Machine-learning estimates, not calculations

{"compound": "wurtzite GaN", "space_group": "P63mc", "system": "Cu on Ga's site next to Hf on Ga's site", "method": "ML-HSE06", "E_b (neutral defects, positive if bound) [eV]": 3.12}
{"compound": "monoclinic hafnium oxide", "space_group": "P2_1/c", "system": "defect pair of a boron-on-hafnium substitution and a boron-on-hafnium substitution (B(Hf)–B(Hf))", "method": "ML-predicted HSE06", "E_b (E_F = E_v + E_g/2, positive if bound) [eV]": 0.46}
{"compound": "θ-alumina", "system": "defect pair of a zinc-on-aluminum substitution and a niobium-on-aluminum substitution (Zn(Al)–Nb(Al))", "method": "ML-HSE06", "E_b ((Nb(Al)–Zn(Al)) (q = +2) from Nb(Al) (q = +2) + Zn(Al) (q = 0), positive if bound) [eV]": 0.22}
{"compound": "3C-silicon carbide", "space_group": "F-43m", "system": "interstitial hafnium (Hf(i)) diffusion, q=+1", "method": "ML-estimated r²SCAN", "migration barrier [eV]": 1.78}
{"compound": "monoclinic HZO", "space_group": "Pc", "system": "defect pair of a strontium-on-hafnium substitution and an aluminum-on-hafnium substitution (Sr(Hf)–Al(Hf)), ordered alloy", "method": "ML-predicted HSE06", "E_b ((Al(Hf)–Sr(Hf)) (q = 0) from Al(Hf) (q = 0) + Sr(Hf) (q = 0), positive if bound) [eV]": 1.42}